# Learned estimates of DFT results (not first-principles results)

ML-r²SCAN run on MnNb35N18 (No. 8) finished: minimum unscreened plasma energy over polarizations = 2.0 eV
ML-r²SCAN run on LaRh5P2 (No. 71) finished: minimum unscreened plasma energy over polarizations = 3.2 eV
ML-r²SCAN run on CaTi6Bi3C2 (No. 12) finished: minimum unscreened plasma energy over polarizations = 1.5 eV
ML-r²SCAN run on PtRuGa4 (No. 140) finished: minimum unscreened plasma energy over polarizations = 4.3 eV